Values estimated by a neural network for materials that may not exist.

Within ML-DFT-r2SCAN, Au3GeLa2 [Pmm2] is found to have an interband ε2 (1.5 eV) of 18.9. Within ML-DFT-r2SCAN, AlGa2Pd5SrV15 [Pmmm] is found to have an interband ε2 (1.5 eV) of 36.0. Within ML-DFT-r2SCAN, Mn4ScW [R3m] is found to have an interband ε2 (1.5 eV) of 30.8. Within ML-DFT-r2SCAN, GdScAl4Ge2 [R-3m] is found to have an interband ε2 (1.5 eV) of 27.6. Zr3IrAg3Si2 [P-62m] was studied in ML-DFT-r2SCAN, where its interband ε2 (1.5 eV) equals 21.4. MnPd4PtSr [P4/mmm] was studied in ML-DFT-r2SCAN, where its interband ε2 (1.5 eV) equals 23.9. Within ML-DFT-r2SCAN, AcF18Pb3Y2 [P-4] is found to have an interband ε2 (1.5 eV) of 0.231. Within ML-DFT-r2SCAN, CdInMg7Sn2 [R3] is found to have an interband ε2 (1.5 eV) of 41.4. Be2Cu2In2Li2Y7 [C2/m] was studied in ML-DFT-r2SCAN, where its interband ε2 (1.5 eV) equals 20.5. Within ML-DFT-r2SCAN, Au6Hf2Mg [C2/m] is found to have an interband ε2 (1.5 eV) of 19.4. BCa2Pd6Sb [R-3m] was studied in ML-DFT-r2SCAN, where its interband ε2 (1.5 eV) equals 16.2. Ge3SnSr2 [P6/mmm] was studied in ML-DFT-r2SCAN, where its interband ε2 (1.5 eV) equals 15.7. Ag4AuLa [F-43m] was studied in ML-DFT-r2SCAN, where its interband ε2 (1.5 eV) equals 15.1. Within ML-DFT-r2SCAN, Ga5In3Mg4Sr [P2/m] is found to have an interband ε2 (1.5 eV) of 34.1. Ba3In2Sn7 [R-3m] was studied in ML-DFT-r2SCAN, where its interband ε2 (1.5 eV) equals 29.9. Ti8V3Ga8Mo24W [P4mm] was studied in ML-DFT-r2SCAN, where its interband ε2 (1.5 eV) equals 38.7. MoAu2Zn2 [Cmcm] was studied in ML-DFT-r2SCAN, where its interband ε2 (1.5 eV) equals 26.8. B4Ir4La2Ni [Fmmm] was studied in ML-DFT-r2SCAN, where its interband ε2 (1.5 eV) equals 23.1. SrMgZnSn2Pt [F-43m] was studied in ML-DFT-r2SCAN, where its interband ε2 (1.5 eV) equals 10.6. Ag4Cu4S5Te5 [P-1] was studied in ML-DFT-r2SCAN, where its interband ε2 (1.5 eV) equals 10.9. Within ML-DFT-r2SCAN, Cu3S4Sn [P-43m] is found to have an interband ε2 (1.5 eV) of 1.44. Within ML-DFT-r2SCAN, Hf5Ir4Pd [P4/mmm] is found to have an interband ε2 (1.5 eV) of 15.0. Y2LaRh2 [Immm] was studied in ML-DFT-r2SCAN, where its interband ε2 (1.5 eV) equals 21.4. Pd3S2Se [P42/mmc] was studied in ML-DFT-r2SCAN, where its interband ε2 (1.5 eV) equals 13.1.